Ag3Nb on amorphous Al2O3; ML-r2SCAN (remark: a learned potential made the glass; this method failed a lab check); Φ$_{m}$,eff: 4.04 eV
film of Tc$_{3}$Au on a-ZrO$_{2}$; ML-r2SCAN (remark: a learned potential made the glass; this method failed a lab check); Φ$_{m}$,eff: 4.38 eV
film of Pd$_{3}$Au on a-Al$_{2}$O$_{3}$; ML-r2SCAN (remark: a learned potential made the glass; this method failed a lab check); Φ$_{m}$,eff: 5.08 eV
film of Tl on a-HfO$_{2}$; ML-r2SCAN (remark: a learned potential made the glass; this method failed a lab check); Φ$_{m}$,eff: 3.83 eV